Surrogate-model predictions

Calculations on interstitial H next to interstitial vanadium (V, which isn't a vacancy) in monoclinic HfO2 [P21/c] with ML-predicted DFT-HSE06 yield a binding energy for H_i• + vanadium_i• → (H_i–vanadium_i)•• (positive if bound) of 0.06 eV.